According to ML-r2SCAN, KLiSn2Te3 (P6_3mc) has an effective hole mass of 0.57 mₑ.
According to ML-r2SCAN, MoTa in contact with a-HfO2, with 2 interfacial O atoms per nm² (remark: a learned potential made the glass) has a work per unit area to separate the interface without relaxation of 3.12 J/m2.
According to ML-r2SCAN with HSE06 band edges, a silicon vacancy in zircon-type ZrSiO4 (remark: further charges may be stable) has a (0/+) thermodynamic transition level above the valence band edge of 1.81 eV.
According to ML-r2SCAN+rVV10, the cubic CeO2(110)/cubic NaBr(100) interface, coincidence cell 2 (remark: this method failed a lab check) has a work per unit area to separate the interface into two free surfaces of 0.56 J/m2.
At the ML-r2SCAN level, Ta4S3N (R-3m) (remark: without LO-TO splitting) shows a maximum zone-center phonon frequency (no LO-TO splitting) of 587 cm-1.
At the ML-r2SCAN with hybrid band edges level, the single-layer WS2–a-Hf0.6Zr0.4O2 interface (remark: a learned potential made the glass; this method failed a lab check) shows a conduction-band offset ΔE_c (Hf0.6Zr0.4O2 minus WS2) of 1.68 eV.
At the ML-r2SCAN level, amorphous SiO2/HfO2 with an oxide layer of 75% B and 25% Tl (remark: a learned potential made the glass; this method failed a lab check; the HfO2 is largely crystalline) shows a shift in threshold voltage of -0.649 V.
At the ML-HSE06 level, BaAl2GeS6 (P1) shows an estimated bandgap energy of 3.87 eV.